These calculated values have been blurred a little, so none is exact

At the approximate HSE06 level, B substituting for Si in the first coordination shell of Al substituting for Si in 4H-SiC (P63mc) shows a binding energy (positive if they attract) (Al_Si(0) + B_Si(0) → Al_Si–B_Si(0)) of 0.56 eV. At the approximate HSE06 level, Zr replacing a Hf atom next to the O vacancy in polar orthorhombic HfO2 shows a binding energy of the +1 complex of -0.16 eV.